ML-r2SCAN+D3 gives amorphous As39Te47S14 (remark: a learned potential made the glass) an estimated bandgap energy with band tails omitted of 1.1 eV.
ML-r²SCAN gives non-crystalline 26.9Al₂O₃–26.9La₂O₃–46.2SiO₂ (mol%) (remark: a learned potential made the glass) an estimated energy gap including band tails of 4.4 eV.
ML-r²SCAN predicts that non-crystalline 55Sc₂O₃–45SiO₂ (mol%) (remark: a learned potential made the glass) has an estimated energy gap including band tails of 4.2 eV.
ML-r²SCAN gives amorphous Ge76La24 oxynitride with 9% N (remark: a learned potential made the glass) an estimated energy gap including band tails of 3.2 eV.
ML-r2SCAN+D3 gives non-crystalline Si₁₃Sb₈Te₇₉ (remark: a learned potential made the glass) an estimated bandgap energy with band tails omitted of 1.0 eV.
ML-r²SCAN gives amorphous silicon scandium lanthanum oxynitride (Sc/(Si+Sc+La) = 0.16, La/(Si+Sc+La) = 0.08, N/(N+O) = 0.35) (remark: a learned potential made the glass) an estimated energy gap including band tails of 3.2 eV.
ML-HSE gives amorphous La46As40Al14 oxide (remark: a learned potential made the glass) an estimated energy gap including band tails of 5.1 eV.
ML-r²SCAN gives amorphous Ta59Al27Se14 oxide (remark: a learned potential made the glass) an estimated energy gap including band tails of 3.5 eV.
ML-r²SCAN gives non-crystalline Si₀.₅₃Ta₀.₄₁La₀.₀₆O₁.₇₄₈N₀.₂₈₅ (remark: a learned potential made the glass) an estimated energy gap including band tails of 3.0 eV.
ML-r2SCAN+D3 gives amorphous Ge35As15Se50 (remark: a learned potential made the glass) an estimated bandgap energy with band tails omitted of 1.5 eV.
ML-r2SCAN+D3 gives non-crystalline Ge₂₄Sb₁₁Te₅₄Se₁₁ (remark: a learned potential made the glass) an estimated bandgap energy with band tails omitted of 1.0 eV.
ML-HSE predicts that non-crystalline Si₀.₆₁Sc₀.₃₉O₁.₃₁₃N₀.₃₂₈ (remark: a learned potential made the glass) has an estimated energy gap including band tails of 4.5 eV.